# A fitted model's guesses for real and hypothetical materials (not calculations)

crystal, symmetry, case, theory, remark, result
90HfO2-10TeO2 glass (mol%), -, -, ML-r2SCAN with HSE06's shift, a learned potential made the glass; this method failed a lab check, predicted optical band gap Eg from the Tauc plot 4.6 eV
LaOS (201)/orthorhombic CsPbBr3 (010) stack, -, -, ML-r2SCAN+rVV10 with HSE06 band edges, -, VBO (LaOS relative to CsPbBr3) 0.3 eV
La2AgTiSe5, Cmc2_1, -, ML-r2SCAN meta-GGA, -, effective mass of holes 4 mₑ
ordered Ti2Ga2.5Al0.5, P4/m, "neutral vacancy on the aluminum sublattice (V_Al), μ_Al at the Al-rich limit", ML-r2SCAN meta-GGA, -, energy of formation 2.2 eV
Im-3m Ta(110) on F-43m InSb(110), -, -, ML-r2SCAN+rVV10 with HSE06 band edges, this method failed a lab check, electron injection barrier -0.3 eV
Y2MnO5, C2/m, -, ML-r2SCAN meta-GGA, -, predicted VBM–CBM gap 2.2 eV
71.8TiO2-28.2Y2O3 glass (mol%), -, -, ML-r2SCAN with HSE06's shift, a learned potential made the glass; this method failed a lab check, predicted optical band gap Eg from the Tauc plot 4.3 eV
InSc3O6, P-1, "Sc and In on each other's sites, charge: 0", ML-r2SCAN meta-GGA, -, energy cost of swapping two nearby atoms -0.1 eV
MgCo4O7, Pmc2_1, -, ML-r2SCAN meta-GGA, without LO-TO splitting, maximum zone-center phonon frequency (no LO-TO splitting) 730 1/cm
"interface of InGaAs (93.75% In) with ZnSe, strained to In0.875Al0.125As (001)", -, -, ML-HSE06 + SOC, this method failed a lab check, VBO (In0.9375Ga0.0625As relative to ZnSe) 0.6 eV
MgSiSbP, Cc, -, an ML model of an optimally tuned hybrid with spin-orbit coupling, -, predicted VBM–CBM gap 1.6 eV
orthorhombic perovskite-structured NaTaO3 (010) covered by Sc (0001), -, -, ML-r2SCAN+rVV10 with HSE06 band edges, -, electron injection barrier 0.0 eV
"interface of InGaAs (56.25% In) with InAlAs (25% In), strained to MgSe (001)", -, -, ML-HSE06 + SOC, this method failed a lab check, CBO (In0.25Al0.75As relative to In0.5625Ga0.4375As) 0.8 eV
Ti0.54Si0.29Al0.14Mg0.03O1.655N0.164 glass, -, -, ML-r2SCAN meta-GGA, a learned potential made the glass, predicted band gap (tail states included) 2.5 eV
Al2O3 covered by crystalline Zr3NbC4, -, -, ML-r2SCAN meta-GGA, a learned potential made the glass, work of adhesion Wad for rigid separation 1.4 J/m^2
Tl9GaTi3O12, P1, -, ML-r2SCAN meta-GGA, -, incompressibility 22 GPa
Cs2SnBr3F3, P213, -, ML-HSE06 hybrid DFT, -, predicted VBM–CBM gap 4.1 eV
NiCd, Fd-3m, "neutral vacancy on the nickel sublattice (V_Ni), μ_Ni at the Ni-rich limit", ML-r2SCAN meta-GGA, -, energy of formation 0.7 eV
57ZrO2-22SiO2-21SnO2 glass (mol%), -, -, ML-r2SCAN meta-GGA, a learned potential made the glass, static dielectric constant ε0 16
MnBiRe2, Fm-3m, -, ML-r2SCAN meta-GGA, -, incompressibility 169 GPa
1L-Sb2Te3 on a CoSi2 (111) electrode, -, -, ML-r2SCAN+rVV10, -, work of adhesion W_adh for rigid separation 0.7 J/m^2
amorphous P42Ge29Se29, -, -, ML-r2SCAN+rVV10, a learned potential made the glass, energy of formation ΔEf 0.0 eV atom⁻¹
stack with a mixed oxide of strontium (75%) and barium (25%) between amorphous SiO2 and amorphous HfO2, -, -, ML-r2SCAN meta-GGA, a learned potential made the glass; this method failed a lab check; the HfO2 is largely crystalline, gate threshold voltage shift -1.23 V
Nb2CuSn, P4/mmm, "Sn/Nb site exchange, charge: 0", ML-r2SCAN meta-GGA, -, energy cost of swapping two nearby atoms 1.6 eV
Y2ReAu3(21-30) surface, P6_3/mmc, -, ML-r2SCAN+rVV10, -, E_surf 1.6 J/m^2
Na3YCl6, P2_1/c, -, ML-r2SCAN and r2SCAN+rVV10, -, electronic part of the relative permittivity (εel) 2.7
Sr6GeH4O10, C2/c, -, ML-r2SCAN meta-GGA, without LO-TO splitting, maximum zone-center phonon frequency (no LO-TO splitting) 3222 1/cm
32.6Al2O3-48.5SiO2-9.8Sc2O3-9.1La2O3 glass (mol%), -, -, ML-r2SCAN meta-GGA, a learned potential made the glass, predicted band gap (tail states included) 4.3 eV
C13H8N2O5, P-1, -, ML-HSE06 hybrid DFT, -, predicted VBM–CBM gap 2.8 eV
stack with a mixed oxide of sodium (50%) and magnesium (50%) between amorphous SiO2 and amorphous HfO2, -, -, ML-r2SCAN meta-GGA, a learned potential made the glass; this method failed a lab check; the HfO2 is largely crystalline, gate threshold voltage shift -1.06 V
Gd3MnPb2I12, C2/m, -, ML-r2SCAN+rVV10, -, effective mass of holes 2.0 mₑ
HfSi on CdS(000-1), -, -, ML-r2SCAN meta-GGA, -, interface energy E_int -0.2 J/m^2